{"formula": "1L-Sb2Te3/Pd(100)", "xc": "ML-r2SCAN+rVV10", "work of separation without relaxation [J/m^2]": 2.4}
{"formula": "1L-MoSi2N4/As(01-12)", "xc": "ML-r2SCAN+rVV10", "work of separation without relaxation [J/m^2]": 0.3}
{"formula": "1L-HfSe2/TaN(110)", "xc": "ML-r2SCAN+rVV10", "work of separation without relaxation [J/m^2]": 1.6}
{"formula": "monolayer Bi2Se3 on HfSiS", "xc": "ML-r2SCAN+rVV10", "work of separation without relaxation [J/m^2]": 0.3}